Formula & Space group & Method & Remark & Estimated bandgap energy [eV] \\
\hline
KCs2Bi3F12 & R-3m & ML-HSE06 & - & 5.77 \\
Rb$_{18}$Ti$_{4}$O$_{17}$ & P$\bar{1}$ & ML-HSE06 & - & 3.43 \\
SeO$_{2}$F$_{2}$ & P4$_{1}$2$_{1}$2 & ML-DD-RSH-CAM & - & 8.66 \\
CsBa$_{3}$Ca$_{9}$H$_{25}$ & P4mm & ML-HSE06 & - & 3.11 \\
NaCaAlAs$_{2}$ & Cmc2$_{1}$ & ML-HSE06 & - & 1.64 \\
Y$_{6}$CrGe$_{2}$S$_{14}$ & P$\bar{1}$ & ML-GW (G0W0@HSE06) & - & 2.09 \\
Sr$_{3}$GaO$_{5}$ & Pnma & ML-HSE06 & - & 2.41 \\
K$_{2}$NbSe$_{3}$ & P$\bar{1}$ & ML-HSE06 & - & 1.80 \\
NaB$_{4}$C$_{2}$N$_{3}$ & C2/c & ML-HSE06 & - & 2.80 \\
Ba$_{2}$ZnP$_{2}$ & Pbcn & ML-GW (G0W0@r2SCAN) & - & 1.42 \\
Cs$_{2}$Mg$_{3}$Hg$_{3}$Te$_{5}$O$_{6}$ & Pc & ML-HSE06 & - & 1.24 \\
Tl2SnTe3 & Pnma & ML-HSE06 & - & 0.69 \\
CaCo(SeO$_{4}$)$_{2}$ & R$\bar{3}$ & ML-HSE06 & - & 4.27 \\
PuAuCl & P3m1 & ML-HSE06 & - & 0.00 \\
SrCaMn$_{2}$O$_{6}$ & P2$_{1}$ & ML-HSE06 & - & 2.25 \\
Na$_{2}$Mo$_{2}$O$_{7}$ & C2/m & ML-HSE06 & - & 4.97 \\
PrScH$_{2}$Cl$_{4}$ & P$\bar{6}$m2 & ML-HSE06 & 4f levels left out & 4.51 \\
Cu3Cd5TaN6 & C2 & ML-HSE06 & - & 0.95 \\
MgPr$_{2}$(P$_{2}$O$_{7}$)$_{2}$ & P$\bar{1}$ & ML-GW (G0W0@r2SCAN) & 4f levels left out & 8.90 \\
Be$_{4}$Sb$_{2}$GeTe$_{3}$ & Cc & ML-HSE06 & - & 1.34 \\
LiAgBr$_{2}$ & P$\bar{4}$m2 & ML-HSE06 & - & 3.53 \\
LaLuMgIn & F$\bar{4}$3m & ML-HSE06 & - & 0.00 \\
Y$_{4}$In$_{4}$Te$_{3}$Se$_{9}$ & Ima2 & ML-HSE06 & - & 1.59 \\
NaMnO4 & Pbam & ML-HSE06 & - & 2.83 \\